A fitted model's guesses for possibly hypothetical materials

| Compound | Symmetry | System | Functional | Remark | (-/0) charge transition level above the VBM [eV] |
|---|---|---|---|---|---|
| S4F5AgN2 | P21/c, No. 14 | missing fluorine atom | ML-r²SCAN+rVV10 with HSE06 band edges | further charges may be stable | 1.95 |